Surrogate-model predictions

Task: estimate the ML-HSE06 result for substitutional I on the O site as a nearest neighbour of Be substituting for Hf in HfZrO4 (Pc) (an ordered alloy) (remark: shallow levels aren't counted).
Answer: +1/-1 thermodynamic level below the CBM 3.74 eV

Task: estimate the estimated HSE06 result for the Sb_Ga-Ti_Ga complex in monoclinic Ga2O3 (remark: shallow levels aren't counted).
Answer: E_C − ε(+2/+1) 1.1 eV

Task: estimate the ML-estimated HSE06 result for a complex of Ge in place of one Mo atom and P replacing a S atom in bulk 2H-MoS2 (remark: shallow levels aren't counted).
Answer: energy of the -2/-3 transition below the conduction band bottom 0.02 eV

Task: estimate the surrogate HSE06 result for the Nb_B-S_N pair in BN (F-43m) (remark: shallow levels aren't counted).
Answer: energy of the +3/+2 transition below the conduction band bottom 3.93 eV

Q: What does estimated HSE06 give for an extra Zn atom between lattice sites as a nearest neighbour of one N atom in an interstitial position in wurtzite ZnO (remark: shallow levels aren't counted)?
A: The ε(+2/+1) measured down from the conduction band edge is 2.14 eV.

Task: estimate the estimated HSE06 result for the Be_Si-Ti_Si pair in 3C-SiC (F-43m) (remark: shallow levels aren't counted).
Answer: ε(0/-1) measured down from the conduction band edge 1.83 eV

Q: What does ML-predicted HSE06 give for a nearest-neighbor pair of a silicon atom occupying a zirconium site and substitutional germanium on the zirconium sublattice in monoclinic ZrO2 (remark: shallow levels aren't counted)?
A: The 0/-2 level below the conduction band minimum is 1.48 eV.

Task: estimate the ML-estimated HSE06 result for a single Sc atom replacing Zn next to substitutional Ti on the Zn site in sphalerite (ZnS) (remark: shallow levels aren't counted).
Answer: depth of the +1/0 level below the CBM 0.41 eV

Task: estimate the estimated HSE06 result for the Ni_i-O_i pair in SiGe, ordered as zinc blende (the real alloy is random) (remark: shallow levels aren't counted).
Answer: energy of the +1/0 transition below the conduction band bottom 1.05 eV

Q: What does ML-estimated HSE06 give for Y on Ga's site next to interstitial Ga in wurtzite GaN (P63mc) (remark: shallow levels aren't counted)?
A: The ε(+3/+1) measured down from the conduction band edge is 0.88 eV.

Task: estimate the estimated HSE06 result for nitrogen at an oxygen site next to silicon replacing an oxygen atom in polar orthorhombic HfO2 (remark: shallow levels aren't counted).
Answer: energy of the +1/-1 transition below the conduction band bottom 2.59 eV

Task: estimate the ML-estimated HSE06 result for the nearest-neighbour configuration of Li occupying one Al site and Li substituting for Al in sapphire (Al2O3) (remark: shallow levels aren't counted).
Answer: transition level below conduction band (+1/0) 7.51 eV